formula	space group	method	CBM effective mass [m_e]
Rb3SnSb2Cl8F3	Immm, #71	ML-r2SCAN+rVV10	0.50
C4H6O3S2	P21/c, #14	ML-r2SCAN+rVV10	5.2